Approximate values from a learned model for possibly hypothetical materials (not calculations):

We ran ML-r2SCAN on Ti₂NPtCu₂In₂ (space group P4̄m2) and found that its Im(ε) at 633 nm is 18. When Cu3Ni (space group Pmmm) is calculated with ML-r2SCAN, the Im(ε) at 633 nm is 18.